# Learned estimates of DFT results for possibly hypothetical materials

Task: estimate the ML-r2SCAN+U result for neutral V_Cl in Fe2(OH)3Cl (P21/c, no. 14) (Cl-rich).
Answer: E_form 3.75 eV